Neural-network predictions for real and hypothetical materials (not simulated directly).

We ran ML-r2SCAN+rVV10 on BaNaCdSn2Cl9 (P1) and found that its effective mass (holes) is 2.33 m0.

We ran ML-r²SCAN on K3AuPb4 (Pmmn) and found that its effective mass (holes) is 0.37 m0.

We ran ML-r²SCAN on Hf7MoO16 (P1) and found that its effective mass (holes) is 11.4 m0.

When LiPbSbO5 (C2/c) is calculated with ML-r²SCAN, the effective mass (holes) is 3.15 m0.

We ran ML-r²SCAN on NaLi3I4O16 (I41/a) and found that its effective mass (holes) is 12.6 m0.

We ran ML-r²SCAN on Ag2B2Te3Se (C2) and found that its effective mass (holes) is 0.47 m0.

When Ca2SnTiO6 (P21/c) is calculated with ML-r²SCAN, the effective mass (holes) is 3.8 m0.

We ran ML-r²SCAN on Pa2Sn4O9 (I4/m) and found that its effective mass (holes) is 1.80 m0.